Output of a DFT surrogate (not calculations):

With ML-r2SCAN+rVV10 and r2SCAN, we obtain for ordered Sc2Te1.5S1.5 (R3m) an electron polaron binding of 38 meV.
Calculations on Cs2S (Fm-3m) with ML-r2SCAN+rVV10 and r2SCAN yield an electron polaron binding of 51 meV.
Calculations on Ge3MgMnO9 (R-3) with ML-r2SCAN yield an electron polaron binding of 292 meV.
With ML-r2SCAN, we obtain for As4Ga4MgSe (Fmmm) an electron polaron binding of 5 meV.
With ML-r2SCAN, we obtain for BiLaO3 (R3c) an electron polaron binding of 161 meV.
Calculations on Ga7LaO12 (I2_12_12_1) with ML-r2SCAN yield an electron polaron binding of 102 meV.
Calculations on AgBiO2 (C2/c) with ML-r2SCAN yield an electron polaron binding of 69 meV.
Calculations on Hg2O4W (C2/c) with ML-r2SCAN+rVV10 and r2SCAN yield an electron polaron binding of 87 meV.